chromium diphosphide (C2/m, monoclinic) / ML-r2SCAN / elastic stiffness C66: 150.0 GPa
Ti6Fe6Ni3Au (R3m, rhombohedral) / ML-r2SCAN / reflectivity for light of wavelength 633 nm: 56.8 %
Au2SnSb2 (P3, trigonal) / ML-r2SCAN+rVV10 / unscreened free-carrier plasma energy ħω_p: 4.06 eV
BeZnHg2Te4 (P2/c, monoclinic) / ML-r2SCAN+rVV10 / Debye temperature from the mean phonon frequency: 264 K